Estimates for ideal, clean interfaces

- α-Ti3AlC2 (0001)/cubic YH2 (110) junction: estimated r2SCAN+rVV10 interfacial work of separation 1.86 J/m2
- Fddd TiGe2(010) on P63/mmc Hf(0001): estimated r2SCAN+rVV10 interfacial work of separation 3.49 J/m2
- tetragonal Nb3B2 (111)/yellow TlI (111) junction: estimated r2SCAN+rVV10 (remark: this method failed a lab check: work of separation) interfacial work of separation 1.56 J/m2
- R-3m Y2C(0001) on Pm-3m TbHg(110): estimated r2SCAN+rVV10 interfacial work of separation 2.05 J/m2
- tetragonal Ni3P (110)/orthorhombic TiSi (110) junction: estimated r2SCAN+rVV10 interfacial work of separation 2.98 J/m2
- cubic Sr3SnO (110)/cubic LaPd3 (111) junction: estimated r2SCAN+rVV10 interfacial work of separation 1.21 J/m2
- cubic Cu3Au (100)/tetragonal Cu2CdGeSe4 (001) junction: estimated r2SCAN+rVV10 (remark: this method failed a lab check: work of separation) interfacial work of separation 1.67 J/m2
- cubic FeRh (100)/tetragonal K2HgO2 (001) junction: estimated r2SCAN+rVV10 (remark: this method failed a lab check: work of separation) interfacial work of separation 0.52 J/m2
- tetragonal NbTe4 (110)/hexagonal close-packed Os (10-10) junction: estimated r2SCAN+rVV10 interfacial work of separation 1.98 J/m2
- orthorhombic Ru5Si3 (010)/orthorhombic Pd7Se4 (110) junction: estimated r2SCAN+rVV10 interfacial work of separation 3.3 J/m2
- B2 NdCd (110)/columbite-type CaNb2O6 (010) junction: estimated r2SCAN+rVV10 (remark: this method failed a lab check: work of separation) interfacial work of separation 1.56 J/m2
- face-centered cubic Rh (110)/orthorhombic WP2 (010) junction: estimated r2SCAN+rVV10 interfacial work of separation 3.68 J/m2